Estimates from a network trained on simulations for materials that may not exist (not simulated directly)

At the ML-r²SCAN with HSE06 band edges level, F on O's site in SnGeO4 in I41md (remark: further charges may be stable) shows a transition level ε(+1/0) measured from the VBM of 3.03 eV.